Machine-learning estimates, not calculations

cubic MgAg (100)/cubic V3Ge (110) junction by surrogate r²SCAN+rVV10 → W_sep 2.8 J/m^2
Fm-3m Al(100) on P63/mmc Dy(10-11) by surrogate r²SCAN+rVV10 → W_sep 2.5 J/m^2
Fm-3m InTe(100) on Pnma Cr3C2(101) by surrogate r²SCAN+rVV10 → W_sep 1.9 J/m^2
cubic Ir (111)/cubic GeTe (110) junction by surrogate r²SCAN+rVV10 (remark: this method failed a lab check: work of separation) → W_sep 2.5 J/m^2
orthorhombic Nb3B4 (101)/cubic V3Si (110) junction by surrogate r²SCAN+rVV10 → W_sep 5.5 J/m^2
tetragonal Zr3Te (101)/orthorhombic CuSbS2 (001) junction by surrogate r²SCAN+rVV10 (remark: this method failed a lab check: work of separation) → W_sep 2.7 J/m^2
cubic LuPd (110)/tetragonal Pt2Si (101) junction by surrogate r²SCAN+rVV10 → W_sep 3.2 J/m^2
hexagonal WC (11-20)/tetragonal BaNb4O6 (001) junction by surrogate r²SCAN+rVV10 → W_sep 2 J/m^2
orthorhombic GdAlO3 (001)/cubic Bi4Ge3O12 (110) junction by surrogate r²SCAN+rVV10 → W_sep 1.9 J/m^2
cubic LaRh2 (110)/rhombohedral LaAlO3 (01-12) junction by surrogate r²SCAN+rVV10 (remark: this method failed a lab check: work of separation) → W_sep 1.8 J/m^2
Ag (111)–Nb2C (01−11) interface by surrogate r²SCAN+rVV10 (remark: this method has passed no lab check, and failed one on pairs that react) → W_sep 2.4 J/m^2
Pnma CaTiO3(001) on Pnma LaAsTe(001) by surrogate r²SCAN+rVV10 → W_sep 0.8 J/m^2
hexagonal ZrTe (10-10)/cubic ThP (100) junction by surrogate r²SCAN+rVV10 → W_sep 0.8 J/m^2
R-3m KSmS2(0001) on Pnma Bi2S3(100) by surrogate r²SCAN+rVV10 → W_sep 0.3 J/m^2
P21212 Pd7Se4(110) on P3121 IrGe4(0001) by surrogate r²SCAN+rVV10 → W_sep 2.4 J/m^2
cubic MgAu (100)/tetragonal Hf2Si (211) junction by surrogate r²SCAN+rVV10 → W_sep 2.8 J/m^2
hexagonal Ru7B3 (11-20)/cubic ZrW2 (111) junction by surrogate r²SCAN+rVV10 → W_sep 5.9 J/m^2
tetragonal TaP (001)/orthorhombic InS (100) junction by surrogate r²SCAN+rVV10 (remark: this method failed a lab check: work of separation) → W_sep 3 J/m^2
Li(110) on TaN(10−11) (ε-TaN structure) by surrogate r²SCAN+rVV10 (remark: this method has passed no lab check, and failed one on pairs that react) → W_sep 2.3 J/m^2
tetragonal MoO2 (100)/orthorhombic W2C (010) junction by surrogate r²SCAN+rVV10 → W_sep 3.7 J/m^2
cubic Yb (100)/hexagonal ZnS (0001)A [4H polytype] junction by surrogate r²SCAN+rVV10 (remark: this method failed a lab check: work of separation) → W_sep 1.7 J/m^2
cubic ZrN (100)/orthorhombic AlInN2 (010) [wurtzite (10-10)] junction by surrogate r²SCAN+rVV10 (remark: this method failed a lab check: work of separation) → W_sep 2.2 J/m^2
trigonal Nd2O2Se (01-11)/cubic SrTiO3 (100) junction by surrogate r²SCAN+rVV10 → W_sep 1.5 J/m^2
hexagonal Tm (0001)/rhombohedral CaCN2 (11-20) junction by surrogate r²SCAN+rVV10 (remark: this method failed a lab check: work of separation) → W_sep 1.4 J/m^2
cubic TiRe (111)/cubic PrPt2 (100) junction by surrogate r²SCAN+rVV10 → W_sep 4.1 J/m^2
cubic YB12 (110)/hexagonal CdS (11-20) junction by surrogate r²SCAN+rVV10 (remark: this method failed a lab check: work of separation) → W_sep 1.3 J/m^2
hexagonal Os (10-11)/tetragonal W5Si3 (110) junction by surrogate r²SCAN+rVV10 → W_sep 6 J/m^2
cubic Co (100)/orthorhombic Pd7Se4 (010) junction by surrogate r²SCAN+rVV10 → W_sep 2.8 J/m^2
Pnma Pt3Ge2(100) on Fm-3m K2S(110) by surrogate r²SCAN+rVV10 (remark: this method failed a lab check: work of separation) → W_sep 1.2 J/m^2
rhombohedral PtCoO2 (01-12)/tetragonal Sm2O2Te (103) junction by surrogate r²SCAN+rVV10 (remark: this method failed a lab check: work of separation) → W_sep 1.5 J/m^2
tetragonal Sr2ZnN2 (001)/tetragonal CaGeN2 (001) junction by surrogate r²SCAN+rVV10 → W_sep 1.8 J/m^2
P42/mnm SnO2(101) on P-3m1 CaCd2Sb2(01-11) by surrogate r²SCAN+rVV10 → W_sep 1.3 J/m^2